Hf(CN2)2 (space group P42/mnm), (210) surface, from the bulk band edges
functional: ML-r²SCAN
valence band maximum below the vacuum level: 6.69 eV

orthorhombic BaAg2GeS4 (space group Ama2, no. 40), (3 1 1)-oriented surface, from the bulk band edges
functional: ML-HSE06
valence band maximum below the vacuum level: 5.61 eV